At the ML-r2SCAN+U level, HfMn₂₄Si₇O₃₂F₁₆ (space group #8) shows a shear modulus G of 41.1 GPa.

At the ML-r²SCAN level, a (012̄) slab of AgRa₄Ge₂ON₅ (space group #2) shows an ionisation energy of 2.33 eV.

At the ML-HSE06 + SOC level, the Al₀.₆₈₇₅Ga₀.₃₁₂₅As₀.₈₇₅Sb₀.₁₂₅–InₓGa₁₋ₓAs (x = 0.25) heterointerface, (001) orientation, at the in-plane lattice constant of GaAs (remark: this method failed a lab check) shows a conduction band step from the first layer to the second layer of -0.47 eV.

At the ML-r²SCAN level, K₂Al₂Sb₂O₇ (space group #164) shows a total (electronic + ionic) dielectric constant of 7.1.